## Ga2AsSb(001)/ScPt3 interface
ML-DFT-r2SCAN results
interfacial energy γ: 0.49 J/m2